Learned estimates of DFT results for real and hypothetical materials (not calculations):

Calculations on Al3La12Mg (P4/mmm, no. 123) with ML-DFT-PBEsol yield a K0 of 36.7 GPa.